These calculated values have been blurred a little, so none is exact

Compound	Space group	System	Functional	Remark	Result
beta-Si3N4	-	Al_Si-Ge_Si complex	approximate HSE06	Al_Si–Ge_Si(-3) has rearranged away from the named sites; some electrons of Al_Si–Ge_Si(-3) may be the host's own	transition level below conduction band (-1/-3) 0.76 eV
wurtzite ZnO	P63mc	extra Li atom between lattice sites in the first coordination shell of a single Mg atom replacing Zn	approximate HSE06	-	binding energy for all-neutral constituents -0.08 eV
InP	-	mobile interstitial Na in charge state +1, zinc-blende	approximate r2SCAN	-	long-range migration barrier (in all three dimensions) 0.7 eV
wurtzite GaN	-	interstitial F beside Sn on the Ga site	approximate HSE06	F_i can rearrange into a lower defect	fixed-charge binding energy for Sn_Ga(+1) + F_i(-1) → Sn_Ga–F_i(0) 0.83 eV